monolayer InSe/TaSe$_{2}$; ML-r2SCAN+rVV10; unrelaxed interfacial cleavage energy 0.24 J/m²